Ba₂MoO₄ [Pbca], (001) surface, from the bulk band edges by ML-r2SCAN+U => ionization energy 1.88 eV
LiSrNiF₆ [P-31c], (0001) surface, from the bulk band edges by ML-DFT-HSE06 => ionization energy 9.57 eV
SrSiB2O6 [P212121], (110) surface, from the bulk band edges by ML-DFT-r2SCAN => ionization energy 7.46 eV
Ag₃Mg₂TaO₆ [C2/m], (001) surface, from the bulk band edges by ML-r2SCAN+rVV10 => ionization energy 4.20 eV
Cs3BSe3 [R-3c], (10-14) surface, from the bulk band edges by ML-DFT-HSE06 => ionization energy 4.00 eV
Al35NbN36 [P3m1], (0001) surface, from the bulk band edges by ML-DFT-HSE06 => ionization energy 4.78 eV
PZT 50/50 [I4/m], (100) surface, from the bulk band edges by ML-DFT-r2SCAN => ionization energy 5.94 eV
PdCrO₄ [C2/c], (001) surface, from the bulk band edges by ML-DFT-HSE06 => ionization energy 7.84 eV